None of the values below was calculated or measured; each is a machine-learned estimate of what the named method would yield. Some random noise has been added.

Property: E_bind (positive means attraction) for neutral pair from neutral constituents; system: Te at the O position adjacent to H at the O position in monoclinic Ga2O3; ML-HSE value: about -0.8 eV.
Here the association energy (positive = bound) for neutral pair from neutral constituents for a vacancy of W next to Re on W's site in 2H-WSe2 (P63/mmc) is given by ML-HSE as 0.01 eV.
The value we adopt for the ML-HSE binding energy (positive if they attract) (between neutral defects) of interstitial hafnium adjacent to chromium replacing tungsten (Hf_i–Cr_W) in 2H-tungsten disulfide is 1.3 eV.
For the E_bind for neutral defects (energy released on pairing) for an As-for-O substitution complexed with interstitial H (As_{O}–H_{i}) in zircon-type ZrSiO4, the ML-HSE value is about 3.39 eV.
The ML-HSE value of the pair binding energy (neutral pair from neutral constituents, positive means attraction) for the complex formed by an indium vacancy defect and a nickel atom occupying an indium lattice site (v_In–Ni_In) in zincblende indium phosphide (F-43m, no. 216) is 0.1 eV.
The entry for a pair made of interstitial cobalt and zinc on the titanium site in anatase TiO₂ (I4₁/amd, #141) records the ML-HSE binding energy (positive if they attract) (between neutral defects) as 4.1 eV.
Result for Hf_{W}–Bi_{S} in tungstenite (tungsten disulphide) (P63/mmc, No. 194), ML-HSE level, binding energy Eb for neutral pair from neutral constituents (isolated defects minus complex): 0.4 eV.
Entry for a Ge–Na defect pair (Ge_B–Na_B) in cubic boron monoarsenide: ML-HSE binding energy (positive if they attract) (between neutral defects) = 1.45 eV.
Using ML-HSE, we find that the binding energy (positive if they attract) (between neutral defects) for the Mn_Sn–Zn_Sn pair in cassiterite (SnO2) is 0.9 eV.
Here the binding energy (neutral pair from neutral constituents, energy cost of separating the pair) for the (Co_{In} + Sb_{In}) complex in CuAu-I ordered In0.5Ga0.5As (P-4m2, chemically ordered alloy) is given by ML-HSE as 0.77 eV.
This section concerns the Sb-on-W substitution directly beside the Zn-on-W substitution in ML WS₂ (remark: all defects neutral), whose pair binding energy in ML-HSE is about 1.5 eV.
With the ML-HSE functional, the binding energy Eb for neutral defects (energy released on pairing) for a Br–Pt defect pair (Br_O–Pt_i) in beta-Ga2O3 (C2/m, #12) works out to about -0.4 eV.
We report the ML-HSE binding energy (positive if they attract) (between neutral defects) for a nearest-neighbor Au_i–Zn_Ti pair in antiferrodistortive TiSrO3 as 1.54 eV.
Based on ML-HSE, the binding energy for neutral pair from neutral constituents (energy released on pairing) for interstitial Sc next to interstitial O (Sc_i–O_i) in cubic ZnS is estimated at 5.0 eV.
